According to ML-r2SCAN+rVV10, the monoclinic Bi2TeSe2 (010) surface (space group P21/c) has an ionization potential of 5.30 eV.
At the ML-r2SCAN+rVV10 level, the orthorhombic barium calcium telluride BaCaTe2 (112) surface (space group Pmmn) shows an ionization potential of 4.66 eV.
According to ML-r2SCAN, the monoclinic barium radium calcium oxide Ba4RaCaO6 (102) surface (space group Pc) has an ionization potential of 3.05 eV.
According to ML-r2SCAN, the orthorhombic ScGaSiO5 (010) surface (space group Pnnm) has an ionization potential of 7.97 eV.
According to ML-r2SCAN, the triclinic AgHg2GaSBr3 (001) surface (space group P-1) has an ionization potential of 6.20 eV.
According to ML-r2SCAN+rVV10, the (130) surface of RaCuSi2O6 (space group Cmce) has an ionization potential of 5.76 eV.
At the ML-r2SCAN+rVV10 level, the trigonal In24SnSi23O72 (0001) surface (space group P312) shows an ionization potential of 5.53 eV.
At the ML-r2SCAN level, the (111) surface of Rb2WO4 (space group Fd-3m) shows an ionization potential of 4.99 eV.
According to ML-r2SCAN, the (001) surface of CaSb2O6 (space group P42/mnm) has an ionization potential of 6.06 eV.
At the ML-r2SCAN level, the triclinic cadmium tin fluoride CdSn2F6 (2-21) surface (space group P-1) shows an ionization potential of 6.45 eV.
At the ML-r2SCAN level, the rhombohedral Ba2MgC6O6N6 (01-12) surface (space group R-3) shows an ionization potential of 6.14 eV.
According to ML-r2SCAN+rVV10, the (2-1-12) surface of PbPa2O6 (space group P-31m) has an ionization potential of 6.08 eV.
According to ML-r2SCAN, the triclinic gadolinium lutetium oxide Gd3Lu5O12 (001) surface (space group P1) has an ionization potential of 4.63 eV.
At the ML-r2SCAN+rVV10 level, the tetragonal TeSe9S14 (110) surface (space group I-4) shows an ionization potential of 5.71 eV.
According to ML-r2SCAN, the (100) surface of CsBeNbSe4 (space group I-4) has an ionization potential of 5.95 eV.
At the ML-r2SCAN+U level, the triclinic manganese metasilicate (001) surface (space group P-1) shows an ionization potential of 5.91 eV.
According to ML-r2SCAN, the tetragonal KBS2O8 (111) surface (space group P4/ncc) has an ionization potential of 7.67 eV.
At the ML-r2SCAN+U+rVV10 level, the monoclinic nickel niobium oxide Ni2Nb2O7 (221) surface (space group C2/c) shows an ionization potential of 7.20 eV.
According to ML-r2SCAN+rVV10, the rhombohedral ZnGaSbSe (11-20) surface (space group R3m) has an ionization potential of 5.09 eV.
At the ML-r2SCAN+rVV10 level, the orthorhombic silver bromide (001) surface (space group Pnma) shows an ionization potential of 6.10 eV.
At the ML-r2SCAN level, the orthorhombic gallium antimonate (010) surface (space group Cmcm) shows an ionization potential of 8.42 eV.
According to ML-r2SCAN+rVV10, the (100) surface of Ca2GeS4 (space group Pnma) has an ionization potential of 6.19 eV.
According to ML-r2SCAN, the monoclinic rubidium tin sulfide Rb2Sn2S5 (111) surface (space group C2/c) has an ionization potential of 5.06 eV.
According to ML-r2SCAN+rVV10, the orthorhombic vanadyl phosphate (101) surface (space group Pnma) has an ionization potential of 7.95 eV.